These notes report only estimates from a machine-learned model of what the named methods would give, not calculations or measurements. Some random noise has been added.

Within estimated r2SCAN+rVV10, the work of adhesion (energy per area to part the interface into relaxed surfaces, leaving the impurity where the energy is lower) for AlPO4(10-12) (berlinite structure) covered first with 8.9 atoms of Al per square nanometre and then with Mo(110) (remark: this method failed a lab check: a work of adhesion's change between two substrates) comes to 1.4 J/m2.
The estimated HSE06 data give the complex binding energy (sum of the two neutral formation energies minus that of the neutral pair) for Ru at an interstitial site paired with one Se atom in place of a host Si atom at nearest-neighbour distance in silicon as 1.2 eV.
The estimated HSE06 number for the association energy (energy released on pairing, with all species neutral) of Ru at an interstitial site in the first coordination shell of Ni at a site normally held by Ge in SiGe (F-43m) is 1.6 eV.
System: a layer of Ta(110) on a substrate of C-ended Ti3AlC(111) (antiperovskite structure) with an amount of P equivalent to 0.71 ML sandwiched between them (remark: not checked against measurements); functional: estimated r2SCAN; work of separation (relaxed separated slabs minus the joined interface, per unit area, with the impurity on its preferred side): 3.0 J/m2.
Here the pair binding energy (neutral charge states, negative if unbound) for the Cu interstitial with one Sr atom in place of a host Ge atom as its nearest neighbour in germanium is given by estimated HSE06 as 1.78 eV.
Estimated r2SCAN+rVV10 puts the relaxed interfacial work of separation for the Au(001)/rutile-type IrO2(101) boundary decorated with 7.1 atoms/nm² of O (remark: this method has passed no lab check, and failed one on pairs that react) at about 1.5 J/m2.
Property: pair binding energy (neutral charge states, negative if unbound); system: a single Sr atom replacing Cd next to As occupying one Te site in zinc-blende CdTe; estimated HSE06 value: about 0.2 eV.
For reference, the estimated r2SCAN+rVV10 interfacial work of separation for Ru(0001) on B-ended HfB2(0001) (aluminium diboride structure) with F at a coverage of 1/4 ML trapped beneath the film (remark: this method has passed no lab check, and failed one on pairs that react) is about 3.1 J/m2.
What does estimated r2SCAN give for the segregation energy (dopant energy at the best interface site minus that inside the semiconductor) of the Bi_Si substitutional defect located at the SiGe(001)/Hf2Si boundary (remark: an idealized interface)? -1.08 eV.
In estimated HSE06, the binding energy (cost of moving the two defects far apart, all species neutral) associated with one In atom in place of a host W atom and the Mo_W substitutional defect on neighbouring sites in bulk 2H-WSe2 is 0.7 eV.
Evaluating the segregation energy (final minus initial energy as the dopant leaves the semiconductor interior for the best interface site) for interstitial Ta at the Ge(111) face beneath a layer of TaGe2 (remark: an idealized interface) with estimated r2SCAN gives -3.6 eV.
When the Be/Ge(111) interface with the C-on-Ge substitution (remark: an idealized interface) is treated with estimated r2SCAN, the best-site segregation energy is -0.6 eV.
